Machine-learning estimates for known or invented materials

When R-3m NaTmS2(0001) on P63/mmc WSe2(0001) is calculated with ML-r²SCAN+rVV10 with HSE06 band edges (remark: 4f levels left out), the valence band offset Ev(NaTmS₂) − Ev(WSe₂) is 0.72 eV. When a film of trigonal SnS₂(0001) on orthorhombic LiC(101), coincidence cell 3 is calculated with ML-r²SCAN+rVV10 with HSE06 band edges, the valence band offset Ev(SnS₂) − Ev(LiC) is -0.64 eV. We ran ML-r²SCAN+rVV10 with HSE06 band edges on a film of B1 KF(100) on cubic GaN(100), coincidence cell 2 and found that its valence band offset Ev(KF) − Ev(GaN) is -5.05 eV. When a film of α-CaF₂(110) on orthorhombic BaMgF₄(010) is calculated with ML-r²SCAN+rVV10 with HSE06 band edges, the valence band offset Ev(CaF₂) − Ev(BaMgF₄) is 0.58 eV. We ran ML-r²SCAN+rVV10 with HSE06 band edges on a film of tetragonal AgInS₂(110) on cubic Li₂Te(110), coincidence cell 2 and found that its valence band offset Ev(AgInS₂) − Ev(Li₂Te) is -0.23 eV. When a film of orthorhombic SrZrO₃(001) on orthorhombic Cs₂S₃(010) is calculated with ML-r²SCAN+rVV10 with HSE06 band edges, the valence band offset Ev(SrZrO₃) − Ev(Cs₂S₃) is -1.73 eV. We ran ML-r²SCAN+rVV10 with HSE06 band edges on Pnma NdGaO3(001) on P63mc CdS(0001)A (remark: 4f levels left out) and found that its valence band offset Ev(NdGaO₃) − Ev(CdS) is -1.42 eV. When a film of wolframite-type InNbO₄(110) on orthorhombic BaNb₂O₆(010), coincidence cell 2 is calculated with ML-r²SCAN+rVV10 with HSE06 band edges, the valence band offset Ev(InNbO₄) − Ev(BaNb₂O₆) is -0.17 eV. We ran ML-r²SCAN+rVV10 with HSE06 band edges on C2/m Al2O3(100) on I4/mmm Th2N2Te(103) and found that its valence band offset Ev(Al₂O₃) − Ev(Th₂N₂Te) is -3.51 eV. When a film of palmierite-type Ba₃V₂O₈(0001) on cubic SrF₂(111) is calculated with ML-r²SCAN+rVV10 with HSE06 band edges, the valence band offset Ev(Ba₃V₂O₈) − Ev(SrF₂) is 3.03 eV. We ran ML-r²SCAN+rVV10 with HSE06 band edges on a film of B1 KF(100) on orthorhombic Sb₂S₃(100) and found that its valence band offset Ev(KF) − Ev(Sb₂S₃) is -2.70 eV. We ran ML-r²SCAN+rVV10 with HSE06 band edges on Fm-3m NaCl(100) on P42/mnm SnO2(100) and found that its valence band offset Ev(NaCl) − Ev(SnO₂) is 0.50 eV. We ran ML-r²SCAN+rVV10 with HSE06 band edges on a film of tetragonal PbTiO₃(100) on orthorhombic Rh₂S₃(100) and found that its valence band offset Ev(PbTiO₃) − Ev(Rh₂S₃) is -0.98 eV. We ran ML-r²SCAN+rVV10 with HSE06 band edges on a film of zinc-blende BN(110) on InScO₃(100) [Pm3̄m] and found that its valence band offset Ev(BN) − Ev(InScO₃) is 0.88 eV. We ran ML-r²SCAN+rVV10 with HSE06 band edges on a film of rhombohedral LiTaO₃(112̄0) on rhombohedral LiNbO₃(112̄0) and found that its valence band offset Ev(LiTaO₃) − Ev(LiNbO₃) is 0.09 eV. We ran ML-r²SCAN+rVV10 with HSE06 band edges on R-3c Al2O3(0001) on P63mc BeO(0001)B, fit 3 and found that its valence band offset Ev(Al₂O₃) − Ev(BeO) is 0.60 eV. When a film of γ-Li₃PO₄(101) on trigonal BaZnO₂(011̄2) is calculated with ML-r²SCAN+rVV10 with HSE06 band edges, the valence band offset Ev(Li₃PO₄) − Ev(BaZnO₂) is -1.85 eV. When a film of trigonal La₂O₂S(0001) on tetragonal AlInP₂(001) [zincblende (100)] is calculated with ML-r²SCAN+rVV10 with HSE06 band edges, the valence band offset Ev(La₂O₂S) − Ev(AlInP₂) is -1.45 eV. When a film of C54 RuAl₂(101) on cubic C(100), coincidence cell 2 is calculated with ML-r²SCAN+rVV10 with HSE06 band edges, the valence band offset Ev(RuAl₂) − Ev(C) is 1.37 eV. We ran ML-r²SCAN+rVV10 with HSE06 band edges on a film of tetragonal ZnGa₂Te₄(100) on hexagonal WSe₂(0001), coincidence cell 2 and found that its valence band offset Ev(ZnGa₂Te₄) − Ev(WSe₂) is -0.69 eV. When Pnma MoO3(100) on R-3m KLaTe2(10-14) is calculated with ML-r²SCAN+rVV10 with HSE06 band edges, the valence band offset Ev(MoO₃) − Ev(KLaTe₂) is -2.97 eV. When Fm-3m K2S(110) on C2/c Rb2PaF7(20-1) is calculated with ML-r²SCAN+rVV10 with HSE06 band edges, the valence band offset Ev(K₂S) − Ev(Rb₂PaF₇) is 4.50 eV. When Pnma CaZrO3(100) on C2/c Y2SiO5(20-1), fit 2 is calculated with ML-r²SCAN+rVV10 with HSE06 band edges, the valence band offset Ev(CaZrO₃) − Ev(Y₂SiO₅) is 0.01 eV. We ran ML-r²SCAN+rVV10 with HSE06 band edges on a film of tetragonal SnO(001) on orthorhombic perovskite YScO₃(110) and found that its valence band offset Ev(SnO) − Ev(YScO₃) is 2.53 eV.